{"formula": "La2Ba3Si5", "sg": "Ibam", "xc": "ML-r²SCAN", "cohesive energy of the solid [eV/atom]": 4.34}
{"formula": "In3N2Sn2", "sg": "No. 12", "xc": "ML-r²SCAN", "cohesive energy of the solid [eV/atom]": 3.33}
{"formula": "Ga4Pt3PdY2", "sg": "No. 115", "xc": "ML-r²SCAN", "cohesive energy of the solid [eV/atom]": 5.12}
{"formula": "SrBi4Si2", "sg": "P42/mnm", "xc": "ML-r²SCAN", "cohesive energy of the solid [eV/atom]": 2.98}
{"formula": "TcSb2", "sg": "No. 139", "xc": "ML-r²SCAN", "cohesive energy of the solid [eV/atom]": 3.76}
{"formula": "SnAl2HfN4", "sg": "No. 7", "xc": "ML-r²SCAN", "cohesive energy of the solid [eV/atom]": 5.74}
{"formula": "K3Nb3O6(LuO3)2", "sg": "P-62m", "xc": "ML-r²SCAN", "cohesive energy of the solid [eV/atom]": 6.23}
{"formula": "NiYbC2", "sg": "No. 38", "xc": "ML-r²SCAN", "cohesive energy of the solid [eV/atom]": 5.76}